# A fitted model's guesses

Compound, Symmetry, System, Theory, Remark, Result
TiN(001) on OsO2(101) (rutile structure), -, -, ML-r2SCAN+rVV10, this method failed a lab check, work of separation 2.7 J/m²
Ca6Al2O, C2/m, "neutral vacant oxygen site, O-rich conditions", ML-r2SCAN, -, formation energy 6.6 eV
PtSn3O8, C2/m, -, ML-HSE06, -, electronic permittivity 4.5
InAs1−xPx (x = 0.125)/In0.125Ga0.875As0.3125Sb0.6875 heterostructure on InP(001), -, -, ML-HSE06 + SOC, this method failed a lab check, electron barrier from the first layer into the second 0.6 eV
Mg2GeO4, Pnma, Li on Mg's site, "an ML model of the study of a defect (r2SCAN, against HSE06's band edges, with one trapped carrier's self-interaction removed)", further charges may be stable, "defect's formation energy in mid-gap, under the growth that favours it 0.7 eV"
LaNi3/zinc oxide (000-1) Schottky junction, -, -, ML-r2SCAN with HSE06 band edges, this method failed a lab check, electron barrier -0.1 eV
Zr2OsZn, Fm-3m, -, ML-r2SCAN, -, plasma frequency 3.3 eV
Ac5Sn3Mo3O5, P-3m1, -, ML-r2SCAN, -, shear modulus 42 GPa
glassy Ta0.86In0.08Zn0.06O2.33, -, -, ML-r2SCAN, a learned potential made the glass, static dielectric constant 19
Ca2Si, Pnma, N on Si's site, ML-DD-RSH-CAM, further charges may be stable, transition level above valence band (+1/0) 0.4 eV
Na2TiH2F8, C2/m, -, ML-DD-r2SCANH with spin-orbit coupling, -, predicted band gap 10.5 eV
Ba2SrO3(010) surface, Fddd, from the bulk band edges, ML-r2SCAN, -, ionization energy 3.4 eV
In0.1875Ga0.8125As0.0625Sb0.9375/Al0.5Ga0.5As0.375Sb0.625 heterostructure on InAs0.9375Sb0.0625(001), -, -, ML-HSE06 + SOC, this method failed a lab check, hole barrier from the first layer into the second 0.3 eV
rhombohedral RbLaSe2(10-14) covered by stannite silver zinc tin sulfide (001), -, -, ML-r2SCAN+rVV10 with HSE06 band edges, -, valence offset (film less substrate) 0.1 eV
AuInHfO5, C2/c, temperature: 300, ML-r2SCAN+D4, -, mean lattice thermal conductivity with one isotope of each element at 300 K by the Boltzmann equation in r2SCAN 5 W/(m K)
Be on ZnO(10-10), -, -, ML-r2SCAN with HSE06 band edges, this method failed a lab check, electron barrier -0.4 eV
CsLa2AgSe4, Cmcm, "interstitial silver, growth conditions most conducive to defect formation", ML-r2SCAN+rVV10 with HSE06 band edges, further charges may be stable, formation energy with Fermi level in mid gap 0.7 eV
Cs2VO2F3(102) surface, Pnma, from the bulk band edges, ML-HSE06, -, ionization energy 6.9 eV
Ti2NbO6, P42/mnm, "neutral vacant oxygen site, O-rich conditions", ML-r2SCAN, -, formation energy 5.7 eV
Mg4PtAu, R-3m, -, ML-r2SCAN, -, plasma frequency 6.1 eV
Hf3SnO8, P-1, -, ML-r2SCAN, -, electronic permittivity 4.5
Pd2Zn4GaAl, P-6m2, (10-10) surface, ML-PBEsol, -, work function 4.4 eV
Ca2Ag7Al12, P-6, "neutral Ca vacancy, Ca-rich", ML-r2SCAN, -, formation energy 2.7 eV
La2RhPt3As4, P-4m2, -, ML-r2SCAN, -, plasma frequency 3.4 eV